Compound; Space group; Functional; Widest phononic band gap [1/cm]
calcium gold silver fluoride Ca₂AuAgF₈; I4/mmm, No. 139; ML-DFT-r2SCAN; 30